# Learned estimates of DFT results for real and hypothetical materials (not calculations)

With ML-r2SCAN, we obtain for Be2Sb2O7 (space group P-1) an effective hole mass of 3.8 m0.
Calculations on 1L MoS2 supported on AuIn2 (111) with ML-r²SCAN+rVV10 with HSE06 band edges (remark: this method failed a lab check) yield a barrier height ΦBn of 0.42 eV.
Calculations on Na2Ti2CdSe2S4 (space group P-1) with ML-r2SCAN yield an ε_inf of 9.2.
With ML-r²SCAN+rVV10, we obtain for Ta2LiSe4 (space group P-3m1) (remark: without LO-TO splitting) a highest phonon wavenumber at q = 0 (without LO–TO splitting) of 315 cm-1.